Estimated by a model fitted to DFT

Q: What does ML-predicted r²SCAN+rVV10 give for CuAu(110) on top of YB₄(100)?
A: The work per unit area to separate the interface into two free surfaces is 2.7 J m⁻².

Q: What does ML-predicted r²SCAN+rVV10 give for KTaO₃(110) on top of Ca₃WO₆(010)?
A: The work per unit area to separate the interface into two free surfaces is 2.3 J m⁻².